At the ML-r²SCAN+U level, KMnCl3·2H2O (001) in P-1 (from the bulk band edges) shows a valence band maximum below the vacuum level of 6.0 eV.